Surrogate-model predictions

monoclinic TaTe2(20-1) covered by body-centered cubic V(111)
functional: ML-r²SCAN+rVV10
ideal work of separation: 1.89 J/m2

film of Pt(001) on rock salt-structured TaN(001)
functional: ML-r²SCAN+rVV10
remark: this method has passed no lab check, and failed one on pairs that react
ideal work of separation: 4.51 J/m2

hexagonal LaSeF(0001) covered by CaCu5-type YCo5(0001)
functional: ML-r²SCAN+rVV10
remark: this method failed a lab check: work of separation
ideal work of separation: 1.16 J/m2

zircon-type NbBO4(100) covered by rhombohedral NaRhO2(0001)
functional: ML-r²SCAN+rVV10
ideal work of separation: 1.33 J/m2

Pm-3m NiAl(110) on P-1 Nb2Se9(001)
functional: ML-r²SCAN+rVV10
remark: this method failed a lab check: work of separation
ideal work of separation: 1.2 J/m2

hexagonal CaAgP(10-10) covered by pyrochlore Bi2Ir2O7(111)
functional: ML-r²SCAN+rVV10
remark: this method failed a lab check: work of separation
ideal work of separation: 2.01 J/m2

CaCu5-type YCo5(0001) covered by delafossite PtCoO2(0001)
functional: ML-r²SCAN+rVV10
ideal work of separation: 5.94 J/m2

P63/mmc C(0001) on Pnma MoGe2(101)
functional: ML-r²SCAN+rVV10
ideal work of separation: 0.61 J/m2

α-CaF2(110) covered by rhombohedral CaSnF6(01-12)
functional: ML-r²SCAN+rVV10
ideal work of separation: 0.61 J/m2

trigonal CaMg2Sb2(0001) covered by hexagonal K3Sb(0001)
functional: ML-r²SCAN+rVV10
ideal work of separation: 0.54 J/m2

tetragonal PbTiO3(100) covered by trigonal HfSe2(0001)
functional: ML-r²SCAN+rVV10
ideal work of separation: 0.39 J/m2

ε-GaSe(0001) covered by hexagonal BaAgP(10-10)
functional: ML-r²SCAN+rVV10
ideal work of separation: 0.33 J/m2